Machine-learning estimates, not calculations

Q: What does ML-predicted r²SCAN+rVV10 give for a Cd (0001) coating on Sr-ended SrVO₃ (001) (remark: this method has passed no lab check, and failed one on pairs that react)?
A: The separation work is 0.69 J/m2.

Q: What does ML-predicted r²SCAN+rVV10 give for tetragonal Y₂BiO₂ (103) grown on cubic TaN (100)?
A: The ideal work of separation (W_sep) is 1.62 J/m2.

Q: What does ML-predicted r²SCAN+rVV10 give for rhombohedral Ni₃C (112̄3) grown on hexagonal BN (0001) (remark: this method failed a lab check: work of separation)?
A: The ideal work of separation (W_sep) is 0.57 J/m2.

Q: What does ML-predicted r²SCAN+rVV10 give for Zn(0001) on SrO(110) (rock salt structure) (remark: this method failed a lab check: a work of adhesion's change between two substrates)?
A: The separation work is 1.23 J/m2.

Q: What does ML-predicted r²SCAN+rVV10 give for hexagonal Hf₅Ge₃ (0001) grown on cubic ZnS (111)A (remark: this method failed a lab check: work of separation)?
A: The ideal work of separation (W_sep) is 2.32 J/m2.

Task: estimate the ML-predicted r²SCAN+rVV10 result for CsCl-type LiTl (100) grown on orthorhombic HfSi (001).
Answer: ideal work of separation (W_sep) 1.84 J/m2

Task: estimate the ML-predicted r²SCAN+rVV10 result for tetragonal CoSn₂ (100) grown on cubic LaZn (110).
Answer: ideal work of separation (W_sep) 1.89 J/m2

Q: What does ML-predicted r²SCAN+rVV10 give for C2/m Ni3Sn4(001) on Fm-3m Ca(111)?
A: The ideal work of separation (W_sep) is 1.9 J/m2.

Task: estimate the ML-predicted r²SCAN+rVV10 result for rhombohedral Sr₂NBr (101̄4) grown on cubic SiGe (110).
Answer: ideal work of separation (W_sep) 1 J/m2

Task: estimate the ML-predicted r²SCAN+rVV10 result for cubic LuS (100) grown on cubic SiC₂N₄ (110) (remark: this method failed a lab check: work of separation).
Answer: ideal work of separation (W_sep) 0.73 J/m2

Task: estimate the ML-predicted r²SCAN+rVV10 result for Ag(001) on ZrC(110) (rock salt structure) (remark: this method has passed no lab check, and failed one on pairs that react).
Answer: separation work 2.26 J/m2

Q: What does ML-predicted r²SCAN+rVV10 give for hexagonal Zr₅Ge₃ (101̄0) grown on cubic CsCl (110) (remark: this method failed a lab check: work of separation)?
A: The ideal work of separation (W_sep) is 0.85 J/m2.

Q: What does ML-predicted r²SCAN+rVV10 give for hexagonal Hf (101̄1) grown on body-centered tetragonal In (001)?
A: The ideal work of separation (W_sep) is 2.72 J/m2.

Q: What does ML-predicted r²SCAN+rVV10 give for cubic InP (111)B grown on trigonal SrZn₂P₂ (0001)?
A: The ideal work of separation (W_sep) is 1.15 J/m2.

Q: What does ML-predicted r²SCAN+rVV10 give for trigonal BeF₂ (101̄0) grown on tetragonal Sr₂TiO₄ (110)?
A: The ideal work of separation (W_sep) is 1.49 J/m2.

Task: estimate the ML-predicted r²SCAN+rVV10 result for a Ga (010) coating on B-ended TiB₂ (0001) (remark: this method has passed no lab check, and failed one on pairs that react).
Answer: separation work 3.02 J/m2

Task: estimate the ML-predicted r²SCAN+rVV10 result for P4/mmm MnIr(110) on I4/mmm Hf3Te2(001).
Answer: ideal work of separation (W_sep) 1.45 J/m2

Q: What does ML-predicted r²SCAN+rVV10 give for cubic YPt₃ (111) grown on cubic TmAu (111)?
A: The ideal work of separation (W_sep) is 3.15 J/m2.

Q: What does ML-predicted r²SCAN+rVV10 give for a Fe (110) coating on quartz-type SiO₂ (0001) (remark: this method failed a lab check: a work of adhesion's change between two substrates)?
A: The separation work is 0.37 J/m2.

Q: What does ML-predicted r²SCAN+rVV10 give for Pm-3n V3Si(100) on Pm-3m CoAl(100)?
A: The ideal work of separation (W_sep) is 5.84 J/m2.

Q: What does ML-predicted r²SCAN+rVV10 give for I4/mcm Ir3Si(001) on I41/a CaZnF4(001) (remark: this method failed a lab check: work of separation)?
A: The ideal work of separation (W_sep) is 0.68 J/m2.

Task: estimate the ML-predicted r²SCAN+rVV10 result for TaN (112̄0) [P6̄m2] grown on tetragonal SrHCl (001) (remark: this method failed a lab check: work of separation).
Answer: ideal work of separation (W_sep) 0.51 J/m2

Task: estimate the ML-predicted r²SCAN+rVV10 result for a Nb (110) coating on MgSiN₂ (100) (remark: this method failed its lab check).
Answer: separation work 2.63 J/m2

Task: estimate the ML-predicted r²SCAN+rVV10 result for P-4m2 CdZnTe2(100) [zincblende (110)] on Pm-3m KHgF3(100).
Answer: ideal work of separation (W_sep) 1.1 J/m2

Task: estimate the ML-predicted r²SCAN+rVV10 result for orthorhombic Zr₂Se (010) grown on cubic GaSb (110) (remark: this method failed a lab check: work of separation).
Answer: ideal work of separation (W_sep) 1.93 J/m2

Task: estimate the ML-predicted r²SCAN+rVV10 result for TaN (112̄0) [P6̄2m] grown on cubic ZnGa₂O₄ (100) (remark: this method failed a lab check: work of separation).
Answer: ideal work of separation (W_sep) 1.6 J/m2

Task: estimate the ML-predicted r²SCAN+rVV10 result for tetragonal PtS (112) grown on rhombohedral IrF₃ (011̄2).
Answer: ideal work of separation (W_sep) 0.98 J/m2

Q: What does ML-predicted r²SCAN+rVV10 give for P2/c YTaO4(001) on F-43m SiGe(110)?
A: The ideal work of separation (W_sep) is 1.07 J/m2.

Task: estimate the ML-predicted r²SCAN+rVV10 result for hexagonal Ti₂AlC (0001) grown on orthorhombic SrSi₆N₈ (010) (remark: this method failed a lab check: work of separation).
Answer: ideal work of separation (W_sep) 3.63 J/m2

Task: estimate the ML-predicted r²SCAN+rVV10 result for I-42m Cu2CdGeTe4(110) on Pm-3m CsAu(110).
Answer: ideal work of separation (W_sep) 0.78 J/m2

Q: What does ML-predicted r²SCAN+rVV10 give for P4/mmm Sr2Nb5O9(001) on Fm-3m Pt(100)?
A: The ideal work of separation (W_sep) is 2.37 J/m2.

Q: What does ML-predicted r²SCAN+rVV10 give for rhombohedral RbLuS₂ (0001) grown on rhombohedral NaInS₂ (101̄1)?
A: The ideal work of separation (W_sep) is 0.86 J/m2.